# Predictions of a model fitted to DFT for real and hypothetical materials (not calculations)

## LaSi/InGaP₂ (110)
ML-DFT (r2SCAN) results
energy per unit interface area: -0.74 J m-2

## ZnS0.3125Se0.6875/Al0.8125Ga0.1875P0.875Sb0.125 on InP(001)
ML-HSE06+SOC results
remark: this method failed a lab check
VBO (ZnS₀.₃₁₂₅Se₀.₆₈₇₅ relative to Al₀.₈₁₂₅Ga₀.₁₈₇₅P₀.₈₇₅Sb₀.₁₂₅): -0.59 eV

## SrScAl5Au3 (P4/nmm), (111) surface
ML-DFT (r2SCAN) results
work function: 3.79 eV

## Sr₉Ga₆NiSn₂Ge₂(0001) (R3̄)
ML-RPBE results
E_ads(N) from RPBE: -0.05 eV

## Cs₈Cr₈Cl₇O₂₄F (P1̄)
ML-DFT (r2SCAN) results
hole eff. mass: 34 mₑ

## Ge channel with a Sc₂Zr₂O₇ dielectric
ML-r2SCAN with hybrid band edges results
remark: a learned potential made the glass; this method failed a lab check
CBO (Sc₂Zr₂O₇ relative to Ge): 2.39 eV

## SmBi2TiSbO9 (P21)
ML-HSEsol results
static dielectric constant κ: 38.6

## KMg4Tl2AgS8 (P21)
ML-r2SCAN+rVV10 results
bulk modulus K: 46.5 GPa